Machine-learning estimates, not calculations

* beta-Ga2O3 [C2/m], O on Ga's site next to S on O's site: ML-HSE06 (remark: shallow levels aren't counted) +1/0 charge-state transition energy above the VBM 2.58 eV
* hafnon (HfSiO4), C at a Hf site next to K substituting for Hf: ML-predicted HSE06 binding energy, neutral complex from neutral partners 2.18 eV
* ZrO2 [P21/c], diffusing Co interstitials [+3], monoclinic: ML-predicted HSE06 long-range migration barrier 3.34 eV
* wurtzite GaN, single I atom replacing N in the first coordination shell of an extra H atom between lattice sites: ML-predicted HSE06 E_B (neutral) 1.9 eV
* rock-salt MgO, Fe on Mg's site next to Sr on Mg's site: ML-predicted HSE06 (remark: shallow levels aren't counted) -1/-2 level relative to the VBM 6.52 eV
* 4H-SiC, interstitial H paired with Pt occupying one C site at nearest-neighbour distance: ML-HSE06 binding energy (attraction positive) for Pt_C(+1) + H_i(-1) → Pt_C–H_i(0) 1.96 eV
* zinc-blende GaAs [F-43m], Sc on Ga's site next to Si on As's site: surrogate HSE06 binding energy (positive if they attract) (Fermi level at the valence band's top) 0.04 eV
* c-BN, 1NN complex of P on the B sublattice with a single La atom replacing B: surrogate HSE06 (remark: shallow levels aren't counted) charge transition level (+2/0) below the conduction band minimum 1.56 eV
* monoclinic HfO2, single Li interstitial and a single N interstitial side by side: ML-estimated HSE06 (remark: shallow levels aren't counted) transition level above valence band (+4/+3) 0.96 eV
* bixbyite Y2O3, 1NN complex of one Na atom in place of a host Y atom with Mg on the Y sublattice: surrogate HSE06 binding energy of the pair in charge state 0 1.12 eV
* bixbyite In2O3 [Ia-3], Li_i-O_i complex: ML-predicted HSE06 binding energy with pair and constituents neutral 0.45 eV
* diamond cubic Si [Fd-3m], S-on-Si substitution next to Mn at an interstitial site: ML-predicted HSE06 E_B (neutral) 1.5 eV
* α-Al2O3, substitutional C on the O site and a vacancy on the Al sublattice on neighbouring sites: estimated HSE06 (remark: shallow levels aren't counted) transition level above valence band (+5/+3) 1.12 eV
* ZnSe, -1 state of the interstitial P atom, zinc-blende: ML-predicted r2SCAN migration barrier 0.83 eV
* SiGe, ordered as zinc blende (the real alloy is random), substitutional Zn on the Ge site paired with Se substituting for Si at nearest-neighbour distance: ML-predicted HSE06 binding energy (positive if they attract) (Fermi level at the valence band's top) 1.83 eV
* wurtzite BeO [P63mc], extra, interstitial carbon atom beside a F_O substitution: surrogate HSE06 binding energy (positive if they attract) (F_O(+1) + C_i(0) → F_O–C_i(+1)) 1.05 eV